Estimates, from a fitted model

# ML-estimated mean atomic volume [Å³/atom]; ML-estimated room-temperature thermal conductivity [W/(m K)]; ML-estimated hardness H [HV]; ML-estimated Debye temperature Θ_D [K]; ML-estimated bulk modulus B [GPa]
Gd2Pd: 25.9, 7.8, 196, 175, 60
Ce0.92Bi0.08O2: 13.60, 7.4, 855, 429, 195
FeMnO3: 10.22, 6.5, 925, 532, 176
As2S5Se2: 25.3, 1.8, 55, 170, 11.9
Ba2F7Rh: 15.47, 1.4, 267, 264, 53
Sm7NaFe2O14: 13.38, 2.2, 832, 411, 149
KP3Sn3: 27.6, 2.0, 231, 222, 26.6
CdO7P2Zn: 11.71, 2.5, 583, 432, 94